Formula & Space group & Case & Theory & Remark & Charge-state transition level (0/-) referenced to the VBM [eV] \\
\hline
Sr3Sn2S7 & Pbam & Pb on Sr's site & ML-HSE06 & further charges may be stable & 1.7 \\
SrZn$_{2}$(AsO$_{4}$)$_{2}$ & P2$_{1}$/c, No. 14 & tin incorporated on the strontium sublattice ($\mathrm{Sn_{Sr}}$) & ML-DD-RSH-CAM & further charges may be stable & 6.6 \\
Fe2WO4 & Fddd & Fe vacancy & ML-r2SCAN with HSE06 band edges & further charges may be stable & 1.0 \\
RbCdCl$_{3}$ & Pnma, No. 62 & lithium incorporated on the cadmium sublattice ($\mathrm{Li_{Cd}}$) & ML-r2SCAN+rVV10 with HSE06 band edges & further charges may be stable & 1.3 \\